Formula; Space group; System; Theory; Remark; Result
Cr2GaC (chromium gallium carbide); P6_3/mmc; -; ML-r2SCAN; -; intrinsic resistivity at 300 K 45.8 uOhm cm
Li6TlIn3; P21/m; (001) surface; ML-r2SCAN; -; E_surf 0.63 J/m^2
Li2FeGeO4; Pmn21; -; ML-r2SCAN+U and HSE06; -; static relative permittivity 6.8
AlAsSb (68.75% Sb)/Hg0.375Zn0.625S0.5625Se0.4375 heterojunction, (001) orientation, at the in-plane lattice constant of InAs; -; -; ML-HSE06+SOC; this method failed a lab check; hole barrier from AlAs0.3125Sb0.6875 into Hg0.375Zn0.625S0.5625Se0.4375 0.64 eV
BaSnO3/LaGaO3 heterojunction, (001) orientation, at the in-plane lattice constant of LaSc0.5In0.5O3; -; -; an ML model of a dielectric-dependent hybrid+SOC; this method failed a lab check; hole barrier from BaSnO3 into LaGaO3 -0.57 eV
Fe3PdB2 (iron palladium boride); P-1; -; ML-r2SCAN; -; formation energy from the elements -0.16 eV/atom
ε-GaSe; -; Se-site Cl (Cl_Se), growth conditions most conducive to defect formation; ML-r2SCAN+rVV10 with HSE06 band edges; further charges may be stable; E_form (E_F at midgap) 1.20 eV
BeCdSi2P4; I-4; -; an ML model of an optimally tuned hybrid; -; predicted band gap E_g 2.17 eV
Cu2Si2Te3Se3; Cc; Cu-site Al (Al_Cu); ML-HSE06; further charges may be stable; (+/0) thermodynamic transition level above the valence band edge 0.85 eV
NbPtSi on top of Si(100), with segregated Ag; -; -; ML-r2SCAN with HSE06 band edges; this method failed a lab check; electron injection barrier 0.59 eV
RuSb2(110) (Pnnm)/HfSiO4(100) (I4_1/amd) interface; -; -; ML-r2SCAN+rVV10; this method failed a lab check; work of interfacial separation 0.56 J/m^2
amorphous Ga6As6Si4S84; -; -; ML-r2SCAN+D3; a learned potential made the glass; predicted electronic band gap ignoring tail states 2.08 eV
Si0.165B0.706N0.129:H glass (15 at.% H, 2.709 g/cc); -; -; ML-r2SCAN+rVV10; a learned potential made the glass; formation energy E_f 0.05 eV/atom
Bi4PoTe4Rh; R3m; -; ML-rev-vdW-DF2; -; formation energy from the elements -0.17 eV/atom
Zr2SiO2; I4/mmm; (110) surface; ML-r2SCAN; -; ΔE_NH3* (r2SCAN) -1.07 eV
hafnium-germanium-antimony-sulfur glass (43 at.% Hf, 35 at.% Ge, 8 at.% Sb and 14 at.% S); -; -; ML-r2SCAN with HSE06's shift; "a learned potential made the glass; this method failed a lab check"; predicted Tauc gap 2.07 eV
LaScO3/BiAl0.5Ga0.5O3 heterojunction, (001) orientation, at the in-plane lattice constant of SrSnO3; -; -; an ML model of a dielectric-dependent hybrid+SOC; this method failed a lab check; electron barrier from LaScO3 into BiAl0.5Ga0.5O3 -2.46 eV
Nb-Al-Ti-O glass (cation ratio Nb:Al:Ti = 74:21:5); -; -; ML-r2SCAN; a learned potential made the glass; static relative permittivity ε_r 18.9
Fe(110) (Im-3m)/Cu2ZnSiTe4(110) (I-42m) interface, lattice match 3; -; -; ML-r2SCAN+rVV10 with HSE06 band edges; this method failed a lab check; electron injection barrier 0.55 eV
Ba3NF3; P21/m; S on F's site; ML-r2SCAN with HSE06 band edges; further charges may be stable; acceptor ionization energy (0/−) 0.65 eV
Ag3In2GaTe6; C2; Mg on Ga's site, in the growth that favours it most; ML-r2SCAN with HSE06 band edges; further charges may be stable; E_form (E_F at midgap) 0.25 eV
InPSb (18.75% Sb)/Si0.21875Ge0.6875Sn0.09375 heterojunction, (110) orientation, at the in-plane lattice constant of InP; -; -; ML-HSE06+SOC; this method failed a lab check; electron barrier from InP0.8125Sb0.1875 into Si0.21875Ge0.6875Sn0.09375 -0.15 eV
Au3MoBr6 (gold molybdenum bromide); Fm-3m; -; ML-HSE06; -; electronic contribution to the dielectric constant 4.81
AlGaAs (93.75% Al)/In0.5625Ga0.4375As0.1875P0.8125 heterojunction, (001) orientation, at the in-plane lattice constant of AlP; -; -; ML-HSE06+SOC; this method failed a lab check; hole barrier from Al0.9375Ga0.0625As into In0.5625Ga0.4375As0.1875P0.8125 -0.23 eV
Sr5Rh4Cu; P4/mmm; -; ML-r2SCAN; -; formation energy from the elements -0.09 eV/atom
Mo-terminated cubic perovskite-type SrMoO3(001) with a Na(110) overlayer; -; -; ML-r2SCAN+rVV10; this method failed a lab check; work of separation (WoS) 1.26 J/m^2
CsSr4YAs4 (cesium strontium yttrium arsenide); P2/m; temperature: 300; ML-r2SCAN+rVV10; -; κ_L (avg., isotopically pure, 300 K, r2SCAN-BTE) 0.94 W/(m K)
CaAc2La2Pt3O13; P6_3; T/K = 300; ML-r2SCAN; -; phonon thermal conductivity of the isotopically pure crystal 3.2 W/(m K)
Bi(0001) (R-3m)/InS(010) (Pnnm) interface; -; -; ML-r2SCAN+rVV10 with HSE06 band edges; this method failed a lab check; electron injection barrier 0.50 eV
SnO2-terminated cubic perovskite-type BaSnO3(001) with a Pb(001) overlayer; -; -; ML-r2SCAN+rVV10 with HSE06 band edges; -; electron injection barrier -0.16 eV
calcium ferrite-type SrSc2O4; -; O-site C (C_O); ML-r2SCAN with HSE06 band edges; further charges may be stable; acceptor ionization energy (0/−) 2.95 eV
BaDyCuS2Se; P4mm; neutral S-site vacancy (V_S), S-rich; ML-r2SCAN+rVV10; -; ΔE_f 4.08 eV